Pb3Bi2Ge6 in Fddd by ML-r2SCAN+rVV10 (remark: without LO-TO splitting) -> highest zone-center phonon frequency 201 cm-1